Values estimated by a neural network for known or invented materials:

crystal; space group; case; functional; remark; variation of the total magnetic moment [Bohr magnetons]
BaAs2O6; P21/c, monoclinic; neutral V_O center, O-rich limit; ML-DFT-r2SCAN; -; -0.01
zirconia; Pbca, orthorhombic; neutral V_Zr center, Zr-rich limit; ML-DFT-r2SCAN; -; 0.55
barium bismuth tantalate; Cmc21, orthorhombic; neutral V_Bi center, Bi-rich limit; ML-DFT-r2SCAN; -; 1.00
Li4Hf2Mg3Ti2O13; P-1, triclinic; neutral V_O center, O-rich limit; ML-DFT-r2SCAN; -; 0.00
K2Rb6Se4S9O3; P1; neutral S vacancy, S-rich; ML-r2SCAN+rVV10; -; 0.00
Ca2MnIr3As4; P-4m2, tetragonal; neutral V_As center, As-rich limit; ML-DFT-r2SCAN; -; 0.05
HoMn2Ge2; I4/mmm, tetragonal; neutral V_Ge center, Ge-rich limit; ML-DFT-r2SCAN; 4f moments left out; 0.15
Y5Hf3N8; R-3m, rhombohedral; neutral V_N center, N-rich limit; ML-DFT-r2SCAN; -; 0.00
Hf2Se3; P-31c, trigonal; neutral V_Hf center, Hf-rich limit; ML-r2SCAN+rVV10; -; 0.01
bismuth selenite; P21/c, monoclinic; neutral V_O center, O-rich limit; ML-DFT-r2SCAN; -; -0.01
Sc5Ru; Cmmm; neutral Sc vacancy, Sc-rich; ML-DFT-r2SCAN; -; 0.41
Zr4Ga2S; C2/m, monoclinic; neutral V_Zr center, Zr-rich limit; ML-DFT-r2SCAN; -; 0.00
TiRu7O16; Immm, orthorhombic; neutral V_Ru center, Ru-rich limit; ML-DFT-r2SCAN; -; 1.11
TaVAl; Amm2; neutral Ta vacancy, Ta-rich; ML-DFT-r2SCAN; -; 0.01
Sr2LiNbO4; I4/mmm, tetragonal; neutral V_Nb center, Nb-rich limit; ML-DFT-r2SCAN; -; 0.99
La3Cu7Pd2; R-3m, rhombohedral; neutral V_La center, La-rich limit; ML-DFT-r2SCAN; -; 0.00
Sr3Sn2O7; Cmcm; neutral O vacancy, O-rich; ML-DFT-r2SCAN; -; -0.01
Y2Pt5Si2; P4/mmm, tetragonal; neutral V_Pt center, Pt-rich limit; ML-DFT-r2SCAN; -; 0.00
Ta5Tc4Mn; P4/mmm, tetragonal; neutral V_Ta center, Ta-rich limit; ML-DFT-r2SCAN; -; 0.00
SrAg5; P6/mmm, hexagonal; neutral V_Ag center, Ag-rich limit; ML-DFT-r2SCAN; -; -0.01
Hf3PtO8; Immm, orthorhombic; neutral V_O center, O-rich limit; ML-DFT-r2SCAN; -; 0.02
ScGa7N8; Cm; neutral Sc vacancy, Sc-rich; ML-DFT-r2SCAN; -; 3.14
dysprosium borate; Cmcm, orthorhombic; neutral V_B center, B-rich limit; ML-DFT-r2SCAN; 4f moments left out; 1.00
BaSc2S3O13; Pnma, orthorhombic; neutral V_S center, S-rich limit; ML-DFT-r2SCAN; -; 0.02